Estimated by a model fitted to DFT

{"compound": "hexagonal NbN(101̄0)/orthorhombic YGe₃(010) interface", "method": "ML-estimated r2SCAN+rVV10", "work of separation per unit area [J/m2]": 2.67}
{"compound": "hexagonal NbN(101̄2)/trigonal SrZn₂P₂(101̄1) interface", "method": "ML-estimated r2SCAN+rVV10", "remark": "this method failed a lab check: work of separation", "work of separation per unit area [J/m2]": 1.74}
{"compound": "half-Heusler NdPdBi(100)/monoclinic HfO₂(101̄) interface", "method": "ML-estimated r2SCAN+rVV10", "work of separation per unit area [J/m2]": 1.25}
{"compound": "Pt₃Sn(111) bonded to N-terminated Ta₂N(1̄21̄1)", "method": "ML-estimated r2SCAN+rVV10", "remark": "this method has passed no lab check, and failed one on pairs that react", "interface separation energy [J/m2]": 3.2}
{"compound": "trigonal ZrSe₂(0001)/monoclinic Y₂Si₂O₇(110) interface", "method": "ML-estimated r2SCAN+rVV10", "work of separation per unit area [J/m2]": 0.4}
{"compound": "antiperovskite Ti₃AlN(110)/tetragonal Ba₂ZnN₂(001) interface", "method": "ML-estimated r2SCAN+rVV10", "remark": "this method failed a lab check: work of separation", "work of separation per unit area [J/m2]": 2.53}
{"compound": "tetragonal Nb₅Ge₃(110)/orthorhombic Cu₂SnTe₃(121) interface", "method": "ML-estimated r2SCAN+rVV10", "work of separation per unit area [J/m2]": 2.68}
{"compound": "orthorhombic CaBr₂(100)/antiperovskite Na₃OCl(100) interface", "method": "ML-estimated r2SCAN+rVV10", "work of separation per unit area [J/m2]": 1.05}
{"compound": "Ce(001) bonded to ZrSi(111)", "method": "ML-estimated r2SCAN+rVV10", "remark": "this method has passed no lab check, and failed one on pairs that react", "interface separation energy [J/m2]": 2.66}
{"compound": "P63/mmc Tl(0001) on Cmcm CaAg(010)", "method": "ML-estimated r2SCAN+rVV10", "work of separation per unit area [J/m2]": 1.13}
{"compound": "hexagonal Sm(0001)/cubic CoSi₂(111) interface", "method": "ML-estimated r2SCAN+rVV10", "work of separation per unit area [J/m2]": 3.96}
{"compound": "Fm-3m Pt(110) on F-43m CdTe(110)", "method": "ML-estimated r2SCAN+rVV10", "remark": "this method failed a lab check: work of separation", "work of separation per unit area [J/m2]": 2.04}
{"compound": "cubic LiZn(100)/tetragonal TiAlN₂(001) [rock salt (100)] interface", "method": "ML-estimated r2SCAN+rVV10", "work of separation per unit area [J/m2]": 2.27}
{"compound": "antiperovskite Ti₃AlN(100)/orthorhombic Cr₃C₂(101) interface", "method": "ML-estimated r2SCAN+rVV10", "work of separation per unit area [J/m2]": 4.09}
{"compound": "rhombohedral YOF(0001)/tetragonal BiOBr(001) interface", "method": "ML-estimated r2SCAN+rVV10", "work of separation per unit area [J/m2]": 0.24}
{"compound": "Ti(0001) bonded to PdSi(111)", "method": "ML-estimated r2SCAN+rVV10", "remark": "this method has passed no lab check, and failed one on pairs that react", "interface separation energy [J/m2]": 4.06}
{"compound": "Fm-3m Cu(111) on Fm-3m LaTe(100)", "method": "ML-estimated r2SCAN+rVV10", "work of separation per unit area [J/m2]": 1.62}
{"compound": "Pm-3m LaMg(110) on P4mm BaTiO3(110)", "method": "ML-estimated r2SCAN+rVV10", "remark": "this method failed a lab check: work of separation", "work of separation per unit area [J/m2]": 2.45}
{"compound": "orthorhombic Sr₂Si(100)/tetragonal Zr₃GeO₈(001) interface", "method": "ML-estimated r2SCAN+rVV10", "work of separation per unit area [J/m2]": 1}
{"compound": "cubic BaMoO₃(111)/antifluorite K₂Te(111) interface", "method": "ML-estimated r2SCAN+rVV10", "remark": "this method failed a lab check: work of separation", "work of separation per unit area [J/m2]": 0.85}
{"compound": "cubic FeRh(100)/orthorhombic PdSe₂(001) interface", "method": "ML-estimated r2SCAN+rVV10", "remark": "this method failed a lab check: work of separation", "work of separation per unit area [J/m2]": 2.56}
{"compound": "cubic Tm₂O₃(110)/orthorhombic Cs₂P₃(100) interface", "method": "ML-estimated r2SCAN+rVV10", "work of separation per unit area [J/m2]": 0.67}
{"compound": "Na(110) on ZrO2(110) (polar orthorhombic hafnia structure)", "method": "ML-estimated r2SCAN+rVV10", "remark": "this method failed a lab check: a work of adhesion's change between two substrates", "interface separation energy [J/m2]": 0.78}
{"compound": "A15 Cr₃Si(100)/trigonal Tm₂O₂S(0001) interface", "method": "ML-estimated r2SCAN+rVV10", "remark": "this method failed a lab check: work of separation", "work of separation per unit area [J/m2]": 2.2}
{"compound": "trigonal CaMg₂As₂(101̄1)/ilmenite-type CaSnO₃(011̄2) interface", "method": "ML-estimated r2SCAN+rVV10", "work of separation per unit area [J/m2]": 1.15}
{"compound": "orthorhombic Ru₂Si(010)/orthorhombic HfSi₂(010) interface", "method": "ML-estimated r2SCAN+rVV10", "work of separation per unit area [J/m2]": 4.44}
{"compound": "CsCl-type NdHg(110)/cubic MgPd(110) interface", "method": "ML-estimated r2SCAN+rVV10", "work of separation per unit area [J/m2]": 2.01}
{"compound": "cubic Nb₃Ge(111)/cubic ThN(111) interface", "method": "ML-estimated r2SCAN+rVV10", "work of separation per unit area [J/m2]": 3.02}
{"compound": "Mo(110) bonded to Sr₂TiO₄(001)", "method": "ML-estimated r2SCAN+rVV10", "remark": "this method failed a lab check: a work of adhesion's change between two substrates", "interface separation energy [J/m2]": 1.32}
{"compound": "AlB2-type YSi₂(101̄0)/L10 MnPt(101) interface", "method": "ML-estimated r2SCAN+rVV10", "work of separation per unit area [J/m2]": 2.86}
{"compound": "cubic GaAs(110)/cubic Si(100) interface", "method": "ML-estimated r2SCAN+rVV10", "work of separation per unit area [J/m2]": 1.79}
{"compound": "L10 MnPt(101)/rhombohedral HgIn(101̄4) interface", "method": "ML-estimated r2SCAN+rVV10", "work of separation per unit area [J/m2]": 2}